At the ML-r²SCAN+rVV10 level, CaPaCl6 (C2/m) shows an electron effective mass m* of 6.5 m0.
At the ML-r²SCAN+U level, trirutile Cr2TeO6 shows an electron effective mass m* of 1.11 m0.
According to ML-r²SCAN+U, Sr2YPo2MnO7 (P63mc) has an electron effective mass m* of 0.77 m0.
At the ML-r²SCAN+U level, Ca6ZnMnO8 (P4/mmm) shows an electron effective mass m* of 0.41 m0.
At the ML-r2SCAN level, Li8Y7RhF32 (I-43d) shows an electron effective mass m* of 24.6 m0.
At the ML-r²SCAN+rVV10 level, CsRb3Th4Sn2Te12 (P321) shows an electron effective mass m* of 0.91 m0.
According to ML-r2SCAN, sibirskite (CaBO2(OH)) has an electron effective mass m* of 0.57 m0.
According to ML-r2SCAN, SrAuSnF7 (Pmmm) has an electron effective mass m* of 0.74 m0.
According to ML-r2SCAN, Cs2PdC2 (P-3m1) has an electron effective mass m* of 0.45 m0.
According to ML-r2SCAN, PtScF6 (P-1) has an electron effective mass m* of 4.9 m0.
At the ML-r2SCAN level, Eu4Th3O12 (P-1) shows an electron effective mass m* of 27.3 m0.
At the ML-r²SCAN+rVV10 level, C11H11NO5Mn (P21) shows an electron effective mass m* of 7.9 m0.